Estimated by a model fitted to DFT

- tetragonal WSi2(001)/rhombohedral KTbS2(10-11) junction: estimated r2SCAN+rVV10 (remark: this method failed a lab check: work of separation) work of separation per unit area 0.83 J m-2
- C40 NbGe2(0001)/antifluorite K2Te(111) junction: estimated r2SCAN+rVV10 (remark: this method failed a lab check: work of separation) work of separation per unit area 0.44 J m-2
- Im-3m Li(111) on P6222 TaGe2(0001): estimated r2SCAN+rVV10 work of separation per unit area 2.06 J m-2
- C15 MgCu2(100)/orthorhombic TiSi(210) junction: estimated r2SCAN+rVV10 work of separation per unit area 2.67 J m-2